Properties predicted by machine learning for real and hypothetical materials (not simulated directly).

ML-r2SCAN+rVV10 shifted to the HSE06 gap run on BaLaAuSe2O in No. 63 finished: direct absorption at 589 nm = 0.2 per μm
ML-r2SCAN+rVV10 shifted to the HSE06 gap run on Bi2Cr4O15 in No. 2 finished: direct absorption at 589 nm = 0.0 per μm
ML-r2SCAN+rVV10 shifted to the HSE06 gap run on La4MgTe7 in No. 8 finished: direct absorption at 589 nm = 4.2 per μm
ML-r2SCAN+U shifted to the HSE06 gap run on Li2FeAlO4 in Pc finished: direct absorption at 589 nm = 0.0 per μm
ML-r2SCAN+rVV10 shifted to the HSE06 gap run on Bi8H12N8O5 in P-1 finished: direct absorption at 589 nm = 0.0 per μm
ML-r2SCAN shifted to the HSE06 gap run on AsSb5S8 in No. 8 finished: direct absorption at 589 nm = 10.0 per μm
ML-r2SCAN+rVV10 shifted to the HSE06 gap run on Al8BiAs7 in No. 2 finished: direct absorption at 589 nm = 0.8 per μm
ML-r2SCAN shifted to the HSE06 gap + SOC run on Pb2HfGeO6 in I4mm finished: direct absorption at 589 nm = 0.1 per μm
ML-r2SCAN shifted to the HSE06 gap run on Rb2ZnCu2O5 in No. 72 finished: direct absorption at 589 nm = 0.0 per μm
ML-r2SCAN+U shifted to the HSE06 gap run on AlY3Cr4O12 in No. 6 finished: direct absorption at 589 nm = 0.0 per μm
ML-r2SCAN+rVV10 shifted to the HSE06 gap run on ThSBr2 in No. 2 finished: direct absorption at 589 nm = 0.0 per μm
ML-r2SCAN+rVV10 shifted to the HSE06 gap run on LaTl2As9Se18 in No. 58 finished: direct absorption at 589 nm = 15.2 per μm